Machine-learning estimates for known or invented materials:

With ML-r²SCAN+rVV10, we obtain for amorphous (ZrO₂)₀.₈₃(TiO₂)₀.₁₇ (remark: a learned potential made the glass) a density of 5.29 g/cm³. With ML-DFT-r2SCAN, we obtain for Mg₂Co₃P (R3̄m) a plasma frequency of 2.84 eV. Calculations on antisite vanadium on the Fe sublattice in iron tetrapolyvanadate (Fe₂V₄O₁₃) (P2₁/c) with ML-r²SCAN with HSE06 band edges (remark: further charges may be stable) yield a transition level above valence band (0/-1) of 3.03 eV. Calculations on amorphous 46.8Ta₂O₅·33.3Al₂O₃·19.8BaO with ML-DFT-r2SCAN (remark: a learned potential made the glass) yield a static dielectric constant of 13.2. With ML-GW (G₀W₀@r²SCAN), we obtain for Zn4Te3Se (P-4m2) an estimated band gap of 2.33 eV. With ML-r²SCAN+rVV10 with HSE06 band edges, we obtain for the AlInAs₂(100) [P4̄m2] [zincblende (110)]/InSbS₃(001) [Pnma] heterojunction a valence offset (film less substrate) of 1.30 eV. Calculations on BeAlAsTe (R3m) with ML-r²SCAN+rVV10 yield a hole mass of 0.47 m_e. With ML-r²SCAN+rVV10 with HSE06 band edges, we obtain for a vanadium(110)/magnesium tungstate (010) stack an electron barrier of 0.55 eV.